Approximate values from a learned model for possibly hypothetical materials (not simulated directly)

Compound  Space group  Case  Functional  Remark  Result
Mg2Pt2Rh  Immm  -  ML-r²SCAN  -  estimated Eg 0.00 eV
Ti3S4  P6_3/m  (10-10) slab  an ML model of the study of adsorption in HSE06+D4 (starting from r2SCAN's structures)  -  HSE06+D4 adsorption energy of hydrogen -1.51 eV
ML BiOBr/Pt3Sn(111) interface  -  -  ML-r2SCAN+rVV10  -  Wad (unrelaxed) 0.35 J/m2
Cr(BF4)F2  R3m  -  ML-r2SCAN+U  without LO-TO splitting  top zone-centre optical mode 1092 1/cm
TiY2N3  P-3m1  (0001) slab  ML-r²SCAN  -  surface formation energy 2.19 J/m2
Ag  Fm-3m  dilute Fe solute  ML-r²SCAN  -  enthalpy of dissolution of the solute from its elemental form 1.23 eV
NaTaO3/K0.5Na0.5Nb0.5Sb0.5O3 heterojunction, pseudomorphic on CaTiO3(001)  -  -  an ML model of a dielectric-dependent hybrid + spin-orbit coupling  this method failed a lab check  conduction-band edge of the second layer above that of the first layer 0.44 eV
TbBi2O4Br  P4/mmm  (114) slab, from the bulk band edges  ML-HSE06  4f levels left out  E_vac − E_VBM 6.27 eV
TmTl(110) (Pm-3m)/BaZrO3(100) (Pm-3m) Schottky contact  -  -  ML-r2SCAN+rVV10 with HSE06 band edges  this method failed a lab check; 4f levels left out  n-type barrier height 0.27 eV
amorphous La2O3-SiO2-TiO2 (molar ratio 37.9:52.4:9.7)  -  -  ML-r²SCAN  a learned potential made the glass  estimated Eg (with band tails) 3.93 eV
ML TiS3/ZrSiSe interface  -  -  ML-r2SCAN+rVV10 with HSE06 band edges  this method failed a lab check  n-type barrier height 0.35 eV
Ba2CdO2I2  C2/m  single Ba ↔ I site swap, charge: 0  ML-r²SCAN  -  energy cost of swapping two nearby atoms 5.02 eV
Y3Ni6Zn5  Immm  -  ML-r²SCAN  -  shear modulus 43.1 GPa
Tl2Hg2ZnS4  C2/c  neutral S vacancy, S-rich  ML-r2SCAN+rVV10  -  energy of formation 1.42 eV
Ba4CaTe5  Pmm2  -  ML-r2SCAN+rVV10  without LO-TO splitting  top zone-centre optical mode 152 1/cm
BaTeF6  C2/m  -  ML-r²SCAN  -  hole effective mass mp* 2.05 mₑ
Ta3Co3GaSiTe  C222  -  ML-r²SCAN  -  shear modulus 99 GPa
Cu6Zn3Sn3Se4S8  Cm  H_i  an ML model of the study of a defect (r2SCAN, against HSE06's band edges)  further charges may be stable  defect formation energy for a midgap Fermi level, minimized over the allowed atomic chemical potentials 1.42 eV
Ti3Ag8O5F7  P-3  -  ML-HSE06  -  estimated Eg 0.00 eV
AlxGa1−xAs (x = 0.75)/In0.125Al0.625Ga0.25As0.375Sb0.625 heterojunction, pseudomorphic on InP(001)  -  -  ML-HSE06 + spin-orbit coupling  this method failed a lab check  valence-band edge of the first layer above that of the second layer -0.58 eV
Bi4Pt4O11S  P-1  (010) slab  ML-r2SCAN+D4  -  E_vac − E_VBM 4.33 eV
Cd2OS  I-42d  -  ML-r²SCAN  -  ε_inf 6.18
LaI2Li  Immm  -  ML-r²SCAN  -  E_form -1.36 eV per atom
Ni21Pd2B6  Fm-3m  single Pd ↔ Ni site swap, charge: 0  ML-r²SCAN  -  energy cost of swapping two nearby atoms 0.09 eV
LaZnZr  P63/mmc  -  ML-r²SCAN  -  plasma energy ħω_p 3.25 eV
Ga2GeO5  Cmcm  N_O  ML-r2SCAN with HSE06 band edges  further charges may be stable  E(0/−) - E_VBM 1.71 eV
Ca4PdTaO8  Cmmm  -  ML-HSE06  -  ε_inf 4.22
C10H23N2O2PS2  P-1  -  ML-r2SCAN+rVV10  -  E_form -0.27 eV per atom
SiAsSe3  R-3  (0001) slab, from the bulk band edges  ML-HSE06  -  E_vac − E_VBM 5.57 eV
amorphous Co64P22Ta14  -  -  ML-r²SCAN  a learned potential made the glass  density ρ 9.94 g/cm^3
a-SiO2/a-HfO2 (oxide layer: 75% Ce + 25% Tl)  -  -  ML-r²SCAN  a learned potential made the glass; this method failed a lab check; the HfO2 is largely crystalline  Vth change -0.573 V
TiN(001) on NaTaO3(001)  -  -  ML-r2SCAN+rVV10 with HSE06 band edges  -  n-type barrier height -0.03 eV